Compound, Space group, Functional, Remark, Top optical phonon [cm-1]
GeS3, C2, ML-r2SCAN+rVV10, without LO-TO splitting, 480
Hg(CN)2, I-42d, ML-r2SCAN+rVV10, without LO-TO splitting, 2526
ScFeAl, Imma, ML-r²SCAN, without LO-TO splitting, 357
Hg2(CN2)Cl2, P21/c, ML-r²SCAN, without LO-TO splitting, 1990
K6NaV13O36, C2/m, ML-HSE, without LO-TO splitting, 1105
Sr3CdNb2O9, P-3m1, ML-r2SCAN+U, without LO-TO splitting, 851
K2MgTiS4, Fddd, ML-r2SCAN+rVV10, without LO-TO splitting, 479
NaHgPO4, Cmcm, ML-r²SCAN, without LO-TO splitting, 1082
Ba3Sr3Ta2Fe2O14, C2/c, ML-r2SCAN+U, without LO-TO splitting, 827
C3H5N3O2, Pna21, ML-r²SCAN, without LO-TO splitting, 3375
SrAl2S4, I422, ML-r2SCAN+rVV10, without LO-TO splitting, 513
CsRhGeSeS3, R-3, ML-r²SCAN, without LO-TO splitting, 396
Na6Cu3Si2Ge6O22, C2221, ML-r²SCAN, without LO-TO splitting, 1007
Sr2LaGaS5, Cmc21, ML-r²SCAN, without LO-TO splitting, 379
CsBiSe2, R-3m, ML-r²SCAN, without LO-TO splitting, 159
AgHgAsO4, Fdd2, ML-r²SCAN, without LO-TO splitting, 812
MgZrCuAg, F-43m, ML-r²SCAN, without LO-TO splitting, 245
Rb3AuGe4, Pmmn, ML-r²SCAN, without LO-TO splitting, 257
La2GaIrO6, P21/c, ML-r²SCAN, without LO-TO splitting, 664
Ba3Be2O5, P21/c, ML-r²SCAN, without LO-TO splitting, 973
Sr2YRhO6, Fm-3m, ML-r²SCAN, without LO-TO splitting, 790
Na5Nb5WO18, P2, ML-r2SCANh, without LO-TO splitting, 957
LiBaAgSiTe4, I-4, ML-r2SCAN+rVV10, without LO-TO splitting, 371
Sr2CrN3, P-1, ML-r²SCAN, without LO-TO splitting, 885